Estimated by a model fitted to DFT

α-quartz SiO2, nearest-neighbour pair of the Cr interstitial and a single P atom replacing Si by surrogate HSE06 (remark: shallow levels aren't counted) => transition level for 0/-1 relative to the VBM 6.13 eV